Surrogate-model predictions

Crystal & Space group & System & Method & Result \\
\hline
2H-WSe₂ & - & Cl(Se)–Ga(W) center & ML-predicted HSE & binding energy (positive if they attract) (between neutral defects) 2.11 eV \\
wurtzite ZnO & - & Nb(Zn)–Cuᵢ center & ML-predicted HSE & binding energy (positive if they attract) (Nb_Zn(+3) + Cu_i(+1) → Nb_Zn–Cu_i(+4)) -1.24 eV \\
monoclinic HfO₂ & P2₁/c & Feᵢ–Hᵢ center & ML-HSE & binding energy (positive if they attract) (Fe_i(+2) + H_i(+1) → Fe_i–H_i(+3)) -0.25 eV \\
C & Fd3̄m & Feᵢ–Kᵢ center & ML-HSE & binding energy (positive if they attract) (Fermi level at mid-gap) -0.42 eV \\